# Surrogate-model predictions for known or invented materials (not calculations)

Calculations on tetragonal praseodymium oxytelluride (103) on top of hexagonal chromium aluminum carbide (0001) with ML-r²SCAN+rVV10 (remark: this method failed a lab check) yield a work of separation of 2.11 J/m².

Calculations on tetragonal iridium oxide (100) on top of cubic cadmium sulfide (111)B, lattice match 3 with ML-r²SCAN+rVV10 (remark: this method failed a lab check) yield a work of separation of 1.49 J/m².

Calculations on hexagonal tantalum diboride (10-12) on top of cubic LaPd3(100) with ML-r²SCAN+rVV10 (remark: this method failed a lab check) yield a work of separation of 4.09 J/m².

Calculations on tetragonal Ti3Ge(110) on top of cubic NdZn(110) with ML-r²SCAN+rVV10 (remark: this method failed a lab check) yield a work of separation of 2.55 J/m².

Calculations on orthorhombic zirconium disilicide (001) on top of tetragonal neodymium oxytelluride (101) with ML-r²SCAN+rVV10 (remark: this method failed a lab check) yield a work of separation of 0.86 J/m².

Calculations on hexagonal rhodium monotelluride (10-10) on top of orthorhombic platinum silicide (101) with ML-r²SCAN+rVV10 (remark: this method failed a lab check) yield a work of separation of 1.68 J/m².

Calculations on trigonal SrMg2N2(10-11) on top of cubic beryllium selenide (100) with ML-r²SCAN+rVV10 (remark: this method failed a lab check) yield a work of separation of 1.65 J/m².

With ML-r²SCAN+rVV10, we obtain for orthorhombic red lead (100) on top of orthorhombic aluminum tetraoxycarbide (110) (remark: this method failed a lab check) a work of separation of 1.32 J/m².

With ML-r²SCAN+rVV10, we obtain for tetragonal TaNi2(001) on top of rhombohedral LaCuO2(01-12) (remark: this method failed a lab check) a work of separation of 1.95 J/m².

With ML-r²SCAN+rVV10, we obtain for cubic potassium hydride (100) on top of cubic argon(110) (remark: this method failed a lab check) a work of separation of 0.12 J/m².

Calculations on cubic carbon(111) on top of hexagonal lithium niobite (0001) with ML-r²SCAN+rVV10 (remark: this method failed a lab check) yield a work of separation of 1.41 J/m².

Calculations on tetragonal Mo5Ge3(101) on top of orthorhombic zinc monoarsenide (100) with ML-r²SCAN+rVV10 (remark: this method failed a lab check) yield a work of separation of 2.21 J/m².

Calculations on hexagonal titanium(10-11) on top of tetragonal SrNb4O6(001) with ML-r²SCAN+rVV10 (remark: this method failed a lab check) yield a work of separation of 3.04 J/m².

With ML-r²SCAN+rVV10, we obtain for Fm-3m Ag(111) on P4/nmm LaCuOSe(102) (remark: this method failed a lab check) a work of separation of 1.00 J/m².

Calculations on cubic tantalum(110) on top of cubic bismuth orthosilicate (100) with ML-r²SCAN+rVV10 (remark: this method failed a lab check) yield a work of separation of 2.92 J/m².

With ML-r²SCAN+rVV10, we obtain for tetragonal magnesium fluoride (100) on top of trigonal SrMg2As2(0001) (remark: this method failed a lab check) a work of separation of 0.52 J/m².

Calculations on cubic iridium(110) on top of cubic copper vanadium selenide (110) with ML-r²SCAN+rVV10 (remark: this method failed a lab check) yield a work of separation of 2.43 J/m².

Calculations on Cmc21 WP2(010) on Fm-3m PtAl2(111) with ML-r²SCAN+rVV10 (remark: this method failed a lab check) yield a work of separation of 1.64 J/m².

With ML-r²SCAN+rVV10, we obtain for cubic ruthenium diselenide (100) on top of tungsten(100) [Im-3m], lattice match 4 (remark: this method failed a lab check) a work of separation of 3.55 J/m².

Calculations on I4/mmm NbPd3(001) on I4/mmm CaO2(001) with ML-r²SCAN+rVV10 (remark: this method failed a lab check) yield a work of separation of 6.53 J/m².

Calculations on rhombohedral AgScO2(01-12) on top of cubic Mo3Ga(100), lattice match 2 with ML-r²SCAN+rVV10 (remark: this method failed a lab check) yield a work of separation of 2.25 J/m².

Calculations on cubic strontium zirconate (110) on top of orthorhombic Cu3Al(021) with ML-r²SCAN+rVV10 (remark: this method failed a lab check) yield a work of separation of 1.52 J/m².

With ML-r²SCAN+rVV10, we obtain for orthorhombic sodium pentasulfide (011) on top of cubic cadmium fluoride (111), lattice match 3 (remark: this method failed a lab check) a work of separation of 0.42 J/m².

With ML-r²SCAN+rVV10, we obtain for P63/mcm Hf5Si3(10-10) on Fm-3m MgO(100), fit 2 (remark: this method failed a lab check) a work of separation of 1.23 J/m².

Calculations on cubic bismuth iridate (111) on top of trigonal MgO2H2(0001) with ML-r²SCAN+rVV10 (remark: this method failed a lab check) yield a work of separation of 0.78 J/m².

Calculations on cubic zinc gallate (111) on top of trigonal tin disulfide (0001) with ML-r²SCAN+rVV10 (remark: this method failed a lab check) yield a work of separation of 0.78 J/m².

With ML-r²SCAN+rVV10, we obtain for tetragonal tantalum dioxide (100) on top of orthorhombic PtGeSe(010) (remark: this method failed a lab check) a work of separation of 0.76 J/m².

With ML-r²SCAN+rVV10, we obtain for monoclinic tricalcium tungstate (001) on top of cubic aluminum(111) (remark: this method failed a lab check) a work of separation of 1.52 J/m².

Calculations on I41/amd Sn(100) on P213 RuSi(110) with ML-r²SCAN+rVV10 (remark: this method failed a lab check) yield a work of separation of 2.11 J/m².

Calculations on hexagonal cadmium(10-11) on top of cubic PrPt2(110) with ML-r²SCAN+rVV10 (remark: this method failed a lab check) yield a work of separation of 2.39 J/m².

Calculations on cubic aluminum(100) on top of hexagonal tungsten carbide (10-11) with ML-r²SCAN+rVV10 (remark: this method failed a lab check) yield a work of separation of 3.73 J/m².

With ML-r²SCAN+rVV10, we obtain for trigonal tantalum hemicarbide (01-11) on top of tetragonal K2HgO2(001), lattice match 2 (remark: this method failed a lab check) a work of separation of 0.87 J/m².